{"formula": "Ni4Mg5Pu2Te8O8", "sg": "#82", "xc": "ML-r²SCAN", "predicted band gap [eV]": 0.00}
{"formula": "MgPr2MnS5", "sg": "I4/mcm", "case": "(110) surface", "xc": "ML-r²SCAN", "E_surf [J/m2]": 0.70}